Source of all values: a machine-learned model estimating the named method's output, not calculations or measurements. Some random noise has been added.

System: Co (0001)/fluorite-structured CeO2 (111) with O at an areal density of 3.9 nm^-2 between film and substrate (remark: not checked against measurements); functional: ML-predicted DFT-r2SCAN; relaxed separation work: 1.4 J m⁻².
The ML-predicted DFT-r2SCAN impurity-modified work of separation for the Ni (001)/SiC (110) (zinc blende type) boundary decorated with B impurities at 1.3e15 cm⁻² (remark: not checked against measurements) is about 3.1 J m⁻².
[ML-predicted DFT-r2SCAN] The relaxed adhesion energy (work per area to split the interface, minimized over which surface keeps the impurity) for the Ni (111)/N-terminated TaN (11-21) (ε-TaN type) interface with C impurities at 1.0e15 cm⁻² (remark: not checked against measurements) is about 2.1 J m⁻².
Result for the TiN (001)-on-TaN (110) (rock salt type) interface carrying 11.9 atoms/nm² of Zr (remark: this method has passed no lab check, and failed one on pairs that react), ML-predicted r²SCAN+rVV10 level, relaxed separation work (lower of the values for leaving the impurity on the film or on the substrate): 2.2 J m⁻².
System: the Ca (111)-on-Ti-terminated 211 MAX-structured Ti2AlC (0001) interface carrying a sheet density of 2.1e14 Mn atoms per cm² (remark: this method has passed no lab check, and failed one on pairs that react); functional: ML-predicted r²SCAN+rVV10; interfacial work of separation (both surfaces relaxed, impurity retained by the one that binds it more strongly): about 2.19 J m⁻².
Checked the ML-predicted DFT-r2SCAN film-substrate work of separation (including relaxation, with the impurity remaining on the surface where it is more stable) for the Ni (001)-on-SrO-terminated cubic perovskite-structured SrTiO3 (001) interface carrying 0.62 ML of S (remark: not checked against measurements) and got 0.3 J m⁻².
The ML-predicted DFT-r2SCAN number for the interfacial work of separation of Bi (0001) on molybdenum disilicide-structured MoSi2 (101) with 6.0e14 atoms/cm² of H between them (remark: not checked against measurements) is 0.2 J m⁻².
The predicted relaxed film-substrate work of separation for the interface between In (101) and rock salt-structured LiF (001) containing Mg at an areal density of 7.2 nm^-2 (remark: this method failed a lab check: a work of adhesion's change between two substrates), using ML-predicted r²SCAN+rVV10, is about 0.52 J m⁻².
Evaluating the relaxed separation work for an overlayer of Au (001) on scheelite-structured LiYF4 (112) with S at a coverage of 0.59 ML at the buried interface (remark: this method failed a lab check: a work of adhesion's change between two substrates) with ML-predicted r²SCAN+rVV10 gives about 0.20 J m⁻².
